- LaSe on ZnO(10-10): ML-r²SCAN areal energy density of the interface -1.6 J/m^2
- c-BN (110) with a PdSi overlayer: ML-r²SCAN areal energy density of the interface 3.6 J/m^2
- GaN (10-10) with a PtSi overlayer: ML-r²SCAN areal energy density of the interface 1.0 J/m^2
- NbCo2 on SiGe(001): ML-r²SCAN areal energy density of the interface 0.5 J/m^2
- BeTe (001) with a Ti<sub>3</sub>SiC<sub>2</sub> overlayer: ML-r²SCAN areal energy density of the interface -0.7 J/m^2
- InP (100) with an Er<sub>5</sub>Ga<sub>3</sub> overlayer: ML-r²SCAN areal energy density of the interface -1.6 J/m^2
- In<sub>2</sub>AsP (001) with an YB<sub>12</sub> overlayer: ML-r²SCAN areal energy density of the interface 1.4 J/m^2
- BP (001) with a LaSi overlayer: ML-r²SCAN areal energy density of the interface 0.2 J/m^2
- ZnO (0001) with a La overlayer: ML-r²SCAN areal energy density of the interface -7.1 J/m^2
- InGaP<sub>2</sub> (001) with a NiGe overlayer: ML-r²SCAN areal energy density of the interface 1.0 J/m^2
- Ge (110) with a Pd<sub>2</sub>B overlayer: ML-r²SCAN areal energy density of the interface 0.3 J/m^2
- ZnTe (110) with a CaPb<sub>3</sub> overlayer: ML-r²SCAN areal energy density of the interface -0.4 J/m^2
- AlP (110) with a La<sub>3</sub>In overlayer: ML-r²SCAN areal energy density of the interface -1.2 J/m^2
- ZnO (000-1) with a TiRe overlayer: ML-r²SCAN areal energy density of the interface -1.7 J/m^2
- 6H-SiC (0001) with an ErAu overlayer: ML-r²SCAN areal energy density of the interface 1.5 J/m^2
- ZnO (10-10) with a Cr<sub>3</sub>Si overlayer: ML-r²SCAN areal energy density of the interface 1.9 J/m^2